Machine-learning estimates, not calculations

formula & case & theory & rate-limiting migration barrier [eV] \\
\hline
polar orthorhombic HfO2 & -5 state of B_Hf + V_Hf complex & surrogate r2SCAN & 1.94 \\